Estimates from a network trained on simulations for real and hypothetical materials

PtAlN [P4/nmm], (001) surface by ML-r²SCAN -> work function 4.51 eV
strontium zirconate/lead metastannate interface (substrate: SrTiO<sub>3</sub>(001)) by an ML model of a dielectric-dependent hybrid + spin-orbit coupling (remark: this method failed a lab check) -> conduction band step from the first layer to the second layer -1.77 eV